Estimates, from a fitted model

# ML-estimated mean atomic volume [Å³]; ML-estimated highest phonon frequency [cm⁻¹]; ML-estimated bulk modulus B [GPa]
EuHf$_2$F$_{11}$ = 14.68, 678, 52
KLi$_2$AuO$_2$ = 15.37, 711, 40.7
Ag$_3$H$_2$S$_2$NO$_7$ = 12.63, 2079, 33.4
NdEr$_3$B$_4$O$_{12}$ = 11.39, 1305, 160
Sr$_{0.2}$Ca$_{0.8}$MnGe = 22.1, 259, 55
SnP$_4$H$_4$N$_4$O$_2$ = 12.73, 2463, 23.6
monoclinic HS$_2$Br$_2$NO$_4$ (P2$_1$/c) = 17.49, 2453, 11.3
HoIn$_2$ = 25.0, 173, 64
CaSH$_4$O$_5$ = 10.39, 2846, 37.6
Br5CuO10 = 16.75, 891, 18.8
LaSAsO = 20.9, 559, 60
C6Na11F3BS (C2) = 16.47, 1656, 32.1
La2ISe = 30.7, 182, 53
NaV(HPO$_3$)$_2$ = 11.53, 1991, 53
Fe$_{1.94}$Cu$_{0.06}$O$_3$ = 10.15, 652, 204
LiCuCO3F = 10.19, 1636, 61